Estimated by a model fitted to DFT

Task: estimate the ML-predicted HSE06 result for the Al_Si-K_Si complex in 4H-SiC in P63mc (remark: shallow levels aren't counted).
Answer: ε(-3/-4) − E_V 2.73 eV

Q: What does surrogate r2SCAN give for Ru(i)(+2) in HfO2 in Pca21 (polar orthorhombic)?
A: The rate-limiting migration barrier is 2.98 eV.